Predictions of a model fitted to DFT for real and hypothetical materials (not simulated directly):

Within ML-r²SCAN+rVV10, Nb₆Pt₇Al₁₆(3 3 1) (#225) is found to have a surface energy of 2.17 J/m².

Within ML-r2SCAN meta-GGA, DyTiO3Br (C2/m) is found to have an electronic permittivity of 4.51.

IrGa in contact with Ge(111) was studied in ML-r2SCAN meta-GGA, where its interface energy equals 0.51 J/m².

Within ML-r2SCAN meta-GGA, the (101) surface of Ni2InS3 (Cc) is found to have a work function of 5.37 eV.

Within ML-r2SCAN meta-GGA, amorphous Mo₇₃B₁₄Ti₁₃ (remark: a learned potential made the glass; the modulus is about 15% above a fully relaxed glass's) is found to have a Young's modulus of 174 GPa.

Within ML-r²SCAN+rVV10, NaCu₂PaCl₈ (#2) is found to have an electron effective mass of 20.1 electron masses.

I solute in Ni at 900 K was studied in ML-r2SCAN meta-GGA, where its free energy of segregation to grain boundaries equals -1.30 eV.

Within ML-r2SCAN meta-GGA, the (102) surface of Ca2HfO4 (P42/ncm) is found to have a surface energy of 1.20 J/m².

Within ML-r2SCAN meta-GGA, CaAlIO6 (I41md) is found to have a shear modulus of 76 GPa.

Within ML-r²SCAN+rVV10 with HSE06 band edges, a vacant barium site (VBa) in Ba₃AlAs₃ (#64) (in the growth that favours it most) (remark: further charges may be stable) is found to have a formation energy with Fermi level in mid gap of 1.72 eV.

Within ML-r2SCAN meta-GGA, Rb₃Cr₂O₈H (#12) is found to have a hole mass of 11.1 m_e.

YPt₄Al (#65) was studied in ML-r2SCAN meta-GGA, where its plasma frequency equals 4.64 eV.

Within ML-r2SCAN meta-GGA, Hf₃Ru/a-Al₂O₃, with 7 O/nm² at the interface (remark: a learned potential made the glass; this method failed a lab check) is found to have an effective work function of 3.56 eV.

Within ML-r²SCAN+U, MnCu₂B₂AsF₁₆ (#12) is found to have a formation energy of -2.53 eV per atom.

Within ML-DFT (PBEsol), Ti₂MoRu(3 3 1) (#225) is found to have a surface energy of 2.78 J/m².

Ba₃CuTa₂O₉ (#12) was studied in ML-r2SCAN meta-GGA, where its hole mass equals 2.09 m_e.